Learned estimates of DFT results for known or invented materials (not simulated directly)

[ML-r²SCAN] Cd on BAs(001): interface energy E_int = 0.48 J/m^2
[ML-r²SCAN] NbPd3 on InGaP2(110): interface energy E_int = 0.36 J/m^2
[ML-r²SCAN] Ni2In3 on CdSe(10-10): interface energy E_int = 0.64 J/m^2
[ML-r²SCAN] VIr3 on diamond(111): interface energy E_int = 3.90 J/m^2
[ML-r²SCAN] Ti3AlC2 on BAs(110): interface energy E_int = -0.78 J/m^2
[ML-r²SCAN] ScRh on GaN(0001): interface energy E_int = 1.24 J/m^2
[ML-r²SCAN] CuS2 on ZnTe(001): interface energy E_int = 0.02 J/m^2
[ML-r²SCAN] Ta3Sn on ZnS(110): interface energy E_int = 0.75 J/m^2
[ML-r²SCAN] LuSi on BAs(001): interface energy E_int = 0.35 J/m^2
[ML-r²SCAN] TaIr3 on CdS(10-10): interface energy E_int = 1.55 J/m^2
[ML-r²SCAN] YGa6 on SiGe(110): interface energy E_int = 0.40 J/m^2
[ML-r²SCAN] ErS on Ge(100): interface energy E_int = 0.50 J/m^2
[ML-r²SCAN] TiPdGe on Ge(110): interface energy E_int = 0.96 J/m^2
[ML-r²SCAN] VNi2Ga on Si(100), with Er segregated at the interface: interface energy E_int = -0.10 J/m^2
[ML-r²SCAN] HfRh on GaN(10-10): interface energy E_int = -0.08 J/m^2
[ML-r²SCAN] Rh2Si on GaP(100): interface energy E_int = 0.92 J/m^2
[ML-r²SCAN] Mo3Ga on Si(100): interface energy E_int = 1.24 J/m^2
[ML-r²SCAN] TiCr2 on SiGe(100): interface energy E_int = 0.23 J/m^2
[ML-r²SCAN] Rh2Si on AlGaAs2(110): interface energy E_int = 0.85 J/m^2
[ML-r²SCAN] K on 3C-SiC(100): interface energy E_int = 1.87 J/m^2
[ML-r²SCAN] Nb2Se3 on AlN(000-1): interface energy E_int = 1.93 J/m^2
[ML-r²SCAN] YSn3 on AlGaSb2(110): interface energy E_int = 0.17 J/m^2
[ML-r²SCAN] WSi2 on InAlAs2(001): interface energy E_int = 2.03 J/m^2
[ML-r²SCAN] Ni3B on CdS(000-1): interface energy E_int = 1.21 J/m^2
[ML-r²SCAN] Y5Ge3 on β-Ga2O3(-201): interface energy E_int = -4.59 J/m^2
[ML-r²SCAN] LaNi3 on Si(111), with Li segregated at the interface: interface energy E_int = -0.96 J/m^2
[ML-r²SCAN] ScZn on ZnTe(110): interface energy E_int = -0.07 J/m^2
[ML-r²SCAN] Eu on Ge(111): interface energy E_int = -2.12 J/m^2
[ML-r²SCAN] MgIr2 on SiGe(100): interface energy E_int = -0.17 J/m^2
[ML-r²SCAN] Co2Si on AlGaN2(0001): interface energy E_int = 2.23 J/m^2
[ML-r²SCAN] Sc5Sn3 on AlGaSb2(001): interface energy E_int = -0.15 J/m^2
[ML-r²SCAN] TaPd3 on SiGe(110): interface energy E_int = 0.23 J/m^2